Output of a DFT surrogate (not simulated directly)

When AsGaO$_4$ (Cmmm, no. 65) is calculated with ML-r2SCAN, quasi-harmonic to first order, the mean linear thermal expansion coefficient at room temperature from r2SCAN is 7.0 ×10⁻⁶ K⁻¹.
We ran ML-r2SCAN+rVV10 on AsCd$_2$Cs$_3$P$_8$ (P2/m, no. 10) and found that its compression modulus is 24.2 GPa.
We ran ML-r2SCAN+rVV10 on Fm-3m NaCl(100) on Fd-3m Si(110), fit 2 (remark: this method failed a lab check) and found that its ideal work of separation (W$_{sep}$) is 0.19 J/m².
When Ba4CaTi5O15 (Cm) is calculated with ML-r2SCAN, the predicted band gap is 2.45 eV.
We ran ML-r2SCAN+rVV10 on AlO$_2$Tl (Ima2, no. 46) and found that its formation energy is -2.33 eV/atom.
We ran ML-r2SCAN+rVV10 on Ba$_3$Se$_2$Te (P$\bar{3}$m1, no. 164) and found that its formation energy is -2.31 eV/atom.
We ran ML-r2SCAN+rVV10 on Ba2MnGaS5 (Cmc21) and found that its hole effective mass is 2.64 m_0.
We ran ML-HSE06 on Ca2MnI6 (R-3) and found that its predicted band gap is 4.14 eV.
When Al$_3$PtTa$_2$ (R$\bar{3}$m, no. 166) is calculated with ML-r2SCAN, the unscreened plasma frequency is 3.63 eV.
We ran ML-PBEsol on B$_2$Ta (P6/mmm, no. 191) and found that its bulk resistivity at room temperature is 9.1 μΩ cm.
When single-layer zirconium disulfide supported on niobium carbide (100) is calculated with ML-r2SCAN+rVV10, the unrelaxed work of adhesion is 1.06 J/m².
When Cr$_4$CuSe$_8$V (F$\bar{4}$3m, no. 216) is calculated with ML-r2SCAN, the compression modulus is 79 GPa.